To the reader: each result here is what a machine-learned model estimates the named functional would give, not a calculation or measurement. Some random noise has been added.

For a system consisting of an extra B atom between lattice sites trapped by the SeV cluster in Si (Fd-3m), the estimated HSE06 capture energy (drop in energy on adding one neutral interstitial to the neutral cluster) is 5.84 eV.
Estimated HSE06 puts the attachment energy (one extra neutral interstitial joining a neutral cluster, positive if bound) for the Fe interstitial added to the Be2V complex in germanium at 2.25 eV.
The entry for B on the Si sublattice at the interface of Si(110) with an overlayer of Be5Au (remark: an idealized interface) records the estimated r2SCAN segregation energy (negative when the best interface site is more stable than a site inside the semiconductor) as about -0.8 eV.
For the pair binding energy (energy of the isolated neutral defects minus that of the neutral pair) of the 1NN complex of Ti at an interstitial site with an extra Co atom between lattice sites in silicon, estimated HSE06 yields about 1.42 eV.
Checked the estimated r2SCAN separation energy per unit area (after relaxation, impurity kept on the side that minimizes the energy) for delafossite-type PtCoO2(01-12) covered first with a sheet density of 1.2e15 F atoms per cm² and then with Rh(111) (remark: not checked against measurements) and got 0.9 J/m².
If estimated HSE06 is used for the P_Ge substitutional defect as a nearest neighbour of N substituting for Si in SiGe, ordered as zinc blende (the real alloy is random), the resulting neutral binding energy (referenced to the two isolated neutral defects, positive if pairing is favoured) is 1.26 eV.
As for one Al atom in place of a host Si atom and Sb on the Si sublattice on neighbouring sites in SiGe, the neutral-pair binding energy with estimated HSE06 comes out at 1.14 eV.
The impurity-modified work of separation obtained with estimated r2SCAN+rVV10 for Pt(111) on O-ended PtCoO2(0001) (delafossite structure) with an amount of B equivalent to 0.57 ML between them (remark: this method has passed no lab check, and failed one on pairs that react) is about 3.5 J/m².
The defect binding energy (pair and separate parts all uncharged, positive means bound) obtained with estimated HSE06 for the nearest-neighbour configuration of the Ru_i defect and interstitial Zn in SiGe is 0.9 eV.
Going by estimated r2SCAN, the interfacial work of separation (both surfaces relaxed, impurity retained by the one that binds it more strongly) for Fe(110) deposited over 1.2e15 atoms/cm² of O on Sn-ended 211 MAX-type Zr2SnC(0001) (remark: not checked against measurements) should be 0.26 J/m2.
The short answer is that the estimated HSE06 interstitial trapping energy for silicon containing the H interstitial attached to a vacancy whose nearest neighbours include one B (remark: all defects neutral) is 2.8 eV.
Note on a defect pair in α-Al2O3 with the Sb-on-O substitution next to Cr substituting for Al: binding energy (energy released when two neutral defects form a neutral pair) with estimated HSE06 is 1.1 eV.
Estimated r2SCAN predicts the segregation energy (best interface site versus semiconductor bulk, negative values favour pile-up) for P at a site normally held by Si located at the SiGe(001)/Nb boundary (remark: an idealized interface) to be -1.28 eV.
According to estimated HSE06, the pair binding energy (energy of the isolated neutral defects minus that of the neutral pair) for the first-neighbour pair formed by an interstitial Mo atom and one As atom in place of a host O atom in polar orthorhombic HfO2 equals about 4.2 eV.
Result for an interface between Er2Pt and Si(001) containing interstitial Mo (remark: an idealized interface), estimated r2SCAN level, bulk-to-interface segregation energy: -2.1 eV.
Checked the estimated HSE06 binding energy (energy released when two neutral defects form a neutral pair) for the Re_Hf substitutional defect in the first coordination shell of a single Hf vacancy in monoclinic HfO2 and got 2.9 eV.
